# Learned estimates of DFT results for known or invented materials (not simulated directly)

Q: What does ML-r2SCAN+U give for lutetium phosphate (LuPO4) (space group P2/c)?
A: The DOS effective mass m*_DOS (holes) is 5.1 m0.

Q: What does ML-r2SCAN+rVV10 give for Li3Ca4Bi3I5Br9 (space group P-3m1)?
A: The DOS effective mass m*_DOS (holes) is 2.43 m0.

Task: estimate the ML-DFT-r2SCAN result for Y2BiRuO8 (space group Cmmm).
Answer: DOS effective mass m*_DOS (holes) 10.1 m0

Q: What does ML-r2SCAN+U give for Sr2Ca(NO3)F5 (space group P2_1/c)?
A: The DOS effective mass m*_DOS (holes) is 17.8 m0.

Q: What does ML-DFT-r2SCAN give for KCu2IrSe4 (space group P2_1)?
A: The DOS effective mass m*_DOS (holes) is 2.83 m0.

Q: What does ML-DFT-r2SCAN give for NiAs2O4 (space group P4_2/mbc)?
A: The DOS effective mass m*_DOS (holes) is 4.9 m0.

Q: What does ML-r2SCAN+rVV10 give for CoSc7I12 (space group R-3)?
A: The DOS effective mass m*_DOS (holes) is 5.3 m0.

Q: What does ML-r2SCAN+rVV10 give for BeMnTe4 (space group P2_1/c)?
A: The DOS effective mass m*_DOS (holes) is 0.98 m0.

Task: estimate the ML-r2SCAN+U result for Ba4ScCo3O12 (space group Cm).
Answer: DOS effective mass m*_DOS (holes) 4.7 m0

Task: estimate the ML-r2SCAN+rVV10 result for Rb2US4 (space group I4/mmm).
Answer: DOS effective mass m*_DOS (holes) 2.23 m0

Task: estimate the ML-r2SCAN+rVV10 result for Sn3HgSb7I7 (space group P1).
Answer: DOS effective mass m*_DOS (holes) 1.15 m0

Task: estimate the ML-r2SCAN+rVV10 result for KAuThS3 (space group Cmcm).
Answer: DOS effective mass m*_DOS (holes) 2.37 m0

Q: What does ML-DFT-r2SCAN give for BaSr2ZnS4 (space group Cmcm)?
A: The DOS effective mass m*_DOS (holes) is 1.43 m0.

Q: What does ML-r2SCAN+U+rVV10 give for PbSnCrCl6 (space group P312)?
A: The DOS effective mass m*_DOS (holes) is 2.27 m0.

Task: estimate the ML-r2SCAN+rVV10 result for Sr10V6O25 (space group P-6).
Answer: DOS effective mass m*_DOS (holes) 17.3 m0

Task: estimate the ML-r2SCAN+U result for AsSnMoO6 (space group P42nm).
Answer: DOS effective mass m*_DOS (holes) 7.1 m0